In0.75Ga0.25As0.8125Sb0.1875/InP interface, strained to In0.625Al0.375Sb (001) / ML-HSE06 + SOC (remark: this method failed a lab check) / CBM of InP relative to In0.75Ga0.25As0.8125Sb0.1875: 0.41 eV
Ti alloyed with P (T = 400 K) / ML-r²SCAN / grain-boundary segregation free energy ΔG_seg: -0.69 eV